Estimated by a model fitted to DFT

Within estimated r²SCAN+rVV10, hexagonal MoN(10-10) on a PbFCl-type NdSF(001) substrate (remark: this method failed a lab check: work of separation) is found to have a W_sep of 1.24 J/m2. hexagonal TaB2(10-12) on an orthorhombic TiSi(001) substrate was studied in estimated r²SCAN+rVV10, where its W_sep equals 4.43 J/m2. Within estimated r²SCAN+rVV10, hexagonal CdSe(11-20) on an orthorhombic ZnAs(100) substrate is found to have a W_sep of 0.64 J/m2. I41md NbAs(103) on I4/mmm ZrH2(112) was studied in estimated r²SCAN+rVV10, where its W_sep equals 2.29 J/m2.